Surrogate-model predictions

ML-estimated r²SCAN+rVV10 predicts that a Be(0001) (P6_3/mmc)/Ti8C5(01-12) (R-3m) junction has an ideal work of separation of 3 J/m².
ML-estimated r²SCAN+rVV10 gives a Pd(100) (Fm-3m)/CaSO4(010) (Cmcm) junction (remark: this method failed a lab check: work of separation) an ideal work of separation of 0.5 J/m².